Predictions of a model fitted to DFT for possibly hypothetical materials (not first-principles results):

formula	theory	remark	dielectric constant κ (static)
amorphous Si88Co12 oxynitride with 13% N	ML-DFT (r2SCAN)	a learned potential made the glass	4.8
glassy Si$_{0.61}$Ta$_{0.34}$Ge$_{0.05}$O$_{2.17}$	ML-DFT (r2SCAN)	a learned potential made the glass	7.0